Estimates, from a fitted model

Columns: ML-estimated C11 [gigapascals]; ML-estimated melting point [K]; ML-estimated volume per atom [Å³]; ML-estimated Young's modulus [GPa]
Mg0.95Mn0.05O2H2: 150 990 8.17 87
Mn0.95Mg0.05Al2O4: 270 2100 9.93 226
ZnBrF: 75 820 19.86 43.1
PrNbTe4: 90 1500 29.6 55
Nb0.45Mo0.55: 370 2500 16.55 231
Na4CrFe2GeO6: 150 1400 12.46 105
Tc2K2SeBr14: 17 510 31.9 13.8
Fe1.7Ni2.3: 230 1600 11.49 190